Within ML-r²SCAN, Zr3Co3Al2 (P21) is found to have a magnitude of the spin polarization at the Fermi level of 0.9 %.